Machine-learning estimates, not calculations

| Crystal | Functional | Remark | Work of separation [J/m²] |
|---|---|---|---|
| TbHg (100) on cubic SrZrO3 (100) | estimated r2SCAN+rVV10 | this method failed a lab check: work of separation | 1.68 |
| Fd-3m ZnRh2O4(100) on Pbca PdSe2(001) | estimated r2SCAN+rVV10 | - | 1.06 |
| P-31c Ti3O(0001) on P63/mmc Ti2GaC(0001) | estimated r2SCAN+rVV10 | - | 4.47 |
| Bi (0001) on Cu2O (111) | estimated r2SCAN+rVV10 | this method failed a lab check: work of separation | 0.81 |
| P63/mmc Ru(10-10) on Pm-3m K3AuO(110) | estimated r2SCAN+rVV10 | this method failed a lab check: work of separation | 1.85 |
| NiAl (110) on Sr3GeO (100) | estimated r2SCAN+rVV10 | this method failed a lab check: work of separation | 1.32 |
| LiF (100) on Sb2Se3 (100) | estimated r2SCAN+rVV10 | - | 0.19 |
| Ag (111) on B (10-11) | estimated r2SCAN+rVV10 | this method failed a lab check: work of separation | 2.39 |
| Au (001)/B-terminated AlB2 (0001) interface | estimated r2SCAN+rVV10 | this method has passed no lab check, and failed one on pairs that react | 2.12 |
| W5Si3 (110) on tetragonal MoO2 (100) | estimated r2SCAN+rVV10 | - | 2.35 |
| Zn (0001) on Li2AgSb (110) | estimated r2SCAN+rVV10 | this method failed a lab check: work of separation | 0.97 |
| Y4C5 (010) on CuGaS2 (110) | estimated r2SCAN+rVV10 | this method failed a lab check: work of separation | 1.77 |